{"formula": "Mn₈TaScHf₆As₈", "sg": "R3m", "xc": "ML-DFT (r2SCAN)", "estimated band gap [eV]": 0.00}